Surrogate-model predictions

* monoclinic HfO2 (space group P21/c), Ni replacing a Hf atom beside Mg at a Hf site: surrogate HSE06 charge-conserving binding energy for Mg_Hf(-2) + Ni_Hf(-3) → Mg_Hf–Ni_Hf(-5) -0.95 eV